Learned estimates of DFT results for real and hypothetical materials.

According to an ML model of a dielectric-dependent hybrid + spin-orbit coupling, the Ba$_{0.5}$Pb$_{0.5}$TiO$_{3}$/BaZr$_{0.75}$Sn$_{0.25}$O$_{3}$ heterojunction grown on LaAl$_{0.25}$Sc$_{0.75}$O$_{3}$(001) (remark: this method failed a lab check) has a barrier height for holes going from Ba$_{0.5}$Pb$_{0.5}$TiO$_{3}$ to BaZr$_{0.75}$Sn$_{0.25}$O$_{3}$ of 1.30 eV. At the ML model of a dielectric-dependent hybrid + spin-orbit coupling level, the LaScO$_{3}$/Ca$_{0.5}$Pb$_{0.5}$Sn$_{0.5}$Ti$_{0.5}$O$_{3}$ heterojunction grown on Y$_{0.5}$Bi$_{0.5}$Sc$_{0.5}$Lu$_{0.5}$O$_{3}$(001) (remark: this method failed a lab check) shows a barrier height for holes going from LaScO$_{3}$ to Ca$_{0.5}$Pb$_{0.5}$Sn$_{0.5}$Ti$_{0.5}$O$_{3}$ of -0.99 eV.